Rough figures, taken from calculations and perturbed at random.

When a Sn_Ga-Sn_Ga pair in GaN is treated with approximate HSE06, the Eb (positive if bound) for (Sn_Ga-Sn_Ga)•• from Sn_Ga• + Sn_Ga• is about -0.8 eV.
This section concerns Ge on Zr's site next to Sr on Zr's site in monoclinic ZrO2 (P21/c), whose Eb (positive if bound) for (Ge_Zr-Sr_Zr)′′ from Ge_Zr× + Sr_Zr′′ in approximate r2SCAN is 0.9 eV.
Turning to a C_N-B_Si pair in beta-Si₃N₄, the approximate PBE0 Eb (positive if bound) for (B_Si-C_N)× from B_Si′ + C_N• amounts to 0.4 eV.
With approximate HSE06, the Eb (positive if bound) for (C_Si-N_C)× from C_Si× + N_C• + e⁻ for a N_C-C_Si pair in 3C-SiC is about 0.5 eV.
With the approximate r2SCAN functional, the Eb (positive if bound) for (O_C-V_Si)′′ from O_C× + V_Si′′ for O on C's site next to a vacancy of Si in 4H-SiC (P63mc) (remark: v_Si can rearrange into a lower defect) works out to 4.55 eV.
The Eb (positive if bound) for (Si_B-V_B)• from Si_B• + V_B× that approximate r2SCAN assigns to a V_B-Si_B pair in c-BAs is about 0.5 eV.
In approximate PBE0, the Eb (positive if bound) for (V_Hf-V_O)× from V_Hf′′ + V_O•• associated with a V_O-V_Hf pair in monoclinic HfZrO₄ (Pc, No. 7, long-range-ordered alloy) (remark: the host may rearrange around v_Hf–v_O(0); v_Hf can rearrange into a lower defect) is 1.93 eV.
For reference, the approximate HSE06 Eb (positive if bound) for EF = Ev + Eg/2 for a C_N-Al_Ga pair in GaN is about -0.4 eV.
